Every entry in this file is a machine-learned estimate of what the listed functional would return, not a calculated or measured result. Some random noise has been added.

Within the estimated HSE06 approximation, the pair binding energy for the Cu interstitial directly beside a single H atom replacing O in α-Al2O3 (remark: all defects neutral) takes the value 4.2 eV.
Evaluating the interfacial segregation energy (energy at the preferred interface site, taking the semiconductor interior as zero) for an interface between VGe2 (CrSi2 type) and Si(111) containing Cu at an interstitial site (remark: an idealized interface) with estimated r2SCAN gives -1.94 eV.
The predicted defect-pair binding energy for an added Ti atom on top of the layer and C substituting for S in adjacent positions in the monolayer MoS2 lattice (remark: all defects neutral), using estimated HSE06, is 3.2 eV.
Note that the estimated r2SCAN segregation energy (final minus initial energy as the dopant leaves the semiconductor interior for the best interface site) for Mo at an interstitial site at the interface between Sc and Si(001) (remark: an idealized interface) is -2.0 eV.
[estimated r2SCAN] The best-site segregation energy for Sb on the Si sublattice at the buried interface of Tl (hcp)-covered Si(001) (remark: an idealized interface) is -1.47 eV.
Turning to a single Cr atom replacing W and B substituting for W in adjacent positions in the bulk 2H-WS2 lattice, the estimated HSE06 binding energy (energy released when two neutral defects form a neutral pair) amounts to 0.5 eV.
The relaxed separation work (lower of the values for leaving the impurity on the film or on the substrate) that estimated r2SCAN+rVV10 assigns to TiAl(101)/rhombohedral trifluoride-type AlF3(01-12) with an amount of H equivalent to 1/3 ML between film and substrate (remark: this method failed a lab check: a work of adhesion's change between two substrates) is about 0.7 J/m2.
In the case of an interstitial Cl atom bound to the vacancy-centred Bi2V cluster in germanium, the interstitial detachment energy (cost of moving the added interstitial far from the cluster, all species neutral) from estimated HSE06 is 2.6 eV.
The estimated HSE06 number for the pair binding energy (neutral charge states, negative if unbound) of a vacancy left by a missing O atom and Cr on the La sublattice in adjacent positions in the La2O3 lattice is 0.2 eV.
In the case of the Al_Ge substitutional defect at the interface between C49-TiSi2 (C49) and Ge(001) (remark: an idealized interface), the segregation energy (best interface site versus semiconductor bulk, negative values favour pile-up) from estimated r2SCAN is -0.7 eV.
The cluster binding energy (isolated neutral vacancy and dopants minus the neutral cluster) for the dopant-decorated vacancy Sb2B2V in Si, according to estimated HSE06, is 4.71 eV.
In this work, the pair dissociation energy (energy needed to split the neutral pair into isolated neutral defects) for the C_Si substitutional defect next to the Se_Si substitutional defect in SiGe, ordered as zinc blende (the real alloy is random) at the estimated HSE06 level is 0.7 eV.
For the Na interstitial at the plane of contact between HfN and Si(110) (remark: an idealized interface), estimated r2SCAN gives the dopant segregation energy (positive if the dopant prefers the semiconductor interior to every interface site) as -0.29 eV.
Checked the estimated HSE06 binding energy (drop in energy from two distant neutral defects to one neutral pair) for Bi occupying one O site and an extra O atom between lattice sites in adjacent positions in the In2O3 (Ia-3) lattice and got about 2.9 eV.
The defect-pair binding energy (all species neutral, positive for attraction) that estimated HSE06 assigns to a pair of adjacent defects in SiGe (F-43m) comprising P on the Ge sublattice and the Ba_Ge substitutional defect is 1.58 eV.
